Within ML-r²SCAN+SOC, monoclinic CsLiCdO2 [C2/m] is found to have a k-linear spin-splitting coefficient of the valence band of 0.000 eV Å. RbIr2CuSe3S [Cmcm] was studied in ML-r²SCAN+SOC, where its k-linear spin-splitting coefficient of the valence band equals 0.000 eV Å. Within ML-r²SCAN+SOC, K8Ba3Sr3HfF24 [P21/c] is found to have a k-linear spin-splitting coefficient of the valence band of 0.000 eV Å. NaLi7Te8As8 [Pnc2] was studied in ML-r²SCAN+SOC, where its k-linear spin-splitting coefficient of the valence band equals 0.202 eV Å. triclinic C6H24F2N12O10P2 [P1] was studied in ML-r²SCAN+SOC, where its k-linear spin-splitting coefficient of the valence band equals 0.024 eV Å. Within ML-r²SCAN+SOC, MoSb2O6 [P-1] is found to have a k-linear spin-splitting coefficient of the valence band of 0.000 eV Å. Within ML-r²SCAN+SOC, tetragonal Sn4CaS5 [I4] is found to have a k-linear spin-splitting coefficient of the valence band of 0.594 eV Å. Within ML-r²SCAN+SOC, monoclinic MgGa2SnP4 [P21/m] is found to have a k-linear spin-splitting coefficient of the valence band of 0.000 eV Å. Within ML-r²SCAN+SOC, rhombohedral Cd3SiO5 [R3m] is found to have a k-linear spin-splitting coefficient of the valence band of 0.076 eV Å. Within ML-r²SCAN+SOC, triclinic RbLi8MnIn7Se16 [P1] is found to have a k-linear spin-splitting coefficient of the valence band of 0.100 eV Å. Within ML-r²SCAN+SOC, monoclinic YAgSe2 [P21/c] is found to have a k-linear spin-splitting coefficient of the valence band of 0.000 eV Å. monoclinic NaAgZn2Cl6 [C2/c] was studied in ML-r²SCAN+SOC, where its k-linear spin-splitting coefficient of the valence band equals 0.000 eV Å. Within ML-r²SCAN+SOC, monoclinic N2S3O2 [C2/c] is found to have a k-linear spin-splitting coefficient of the valence band of 0.000 eV Å. PbSeO3 [P21/m] was studied in ML-r²SCAN+SOC, where its k-linear spin-splitting coefficient of the valence band equals 0.000 eV Å. monoclinic YLu3O6 [P21/m] was studied in ML-r²SCAN+SOC, where its k-linear spin-splitting coefficient of the valence band equals 0.000 eV Å. Within ML-r²SCAN+SOC, monoclinic KCaTaS4 [P21/m] is found to have a k-linear spin-splitting coefficient of the valence band of 0.000 eV Å. rhombohedral ordered LiBr0.2Cl0.8 [R-3m] was studied in ML-r²SCAN+SOC, where its k-linear spin-splitting coefficient of the valence band equals 0.000 eV Å. tetragonal TlBa2AcF8 [I-4m2] was studied in ML-r²SCAN+SOC, where its k-linear spin-splitting coefficient of the valence band equals 0.089 eV Å. KLiSO4 [P1] was studied in ML-r²SCAN+SOC, where its k-linear spin-splitting coefficient of the valence band equals 0.058 eV Å. Within ML-r²SCAN+SOC, monoclinic La2InAlO6 [C2/m] is found to have a k-linear spin-splitting coefficient of the valence band of 0.000 eV Å. rhombohedral Na2Pd(OH)6 [R-3] was studied in ML-r²SCAN+SOC, where its k-linear spin-splitting coefficient of the valence band equals 0.000 eV Å. Within ML-r²SCAN+SOC, orthorhombic (NO2)NbF6 [Pnma] is found to have a k-linear spin-splitting coefficient of the valence band of 0.000 eV Å. rhombohedral Ta3Ag9Po3P2Se10 [R3m] was studied in ML-r²SCAN+SOC, where its k-linear spin-splitting coefficient of the valence band equals 0.263 eV Å. Within ML-r²SCAN+SOC, trigonal CsAgIn2Br8 [P-3] is found to have a k-linear spin-splitting coefficient of the valence band of 0.000 eV Å. Within ML-r²SCAN+SOC, orthorhombic Ba3MgGe2 [Ibam] is found to have a k-linear spin-splitting coefficient of the valence band of 0.000 eV Å. Within ML-r²SCAN+SOC, monoclinic KH3Au2S [P21/c] is found to have a k-linear spin-splitting coefficient of the valence band of 0.000 eV Å. Within ML-r²SCAN+SOC, monoclinic NaYMg2S4 [P2/m] is found to have a k-linear spin-splitting coefficient of the valence band of 0.000 eV Å. Within ML-r²SCAN+SOC, CsAsO3 [Pnma] is found to have a k-linear spin-splitting coefficient of the valence band of 0.000 eV Å. Within ML-r²SCAN+SOC, tetragonal K3Na3Ga4As6 [P-4m2] is found to have a k-linear spin-splitting coefficient of the valence band of 0.090 eV Å. Within ML-r²SCAN+SOC, orthorhombic AuP [Imma] is found to have a k-linear spin-splitting coefficient of the valence band of 0.000 eV Å. Cu2ZnTiSe4 [I-42m] was studied in ML-r²SCAN+SOC, where its k-linear spin-splitting coefficient of the valence band equals 0.130 eV Å. Within ML-r²SCAN+SOC, monoclinic MgSnGeO5 [C2/c] is found to have a k-linear spin-splitting coefficient of the valence band of 0.000 eV Å.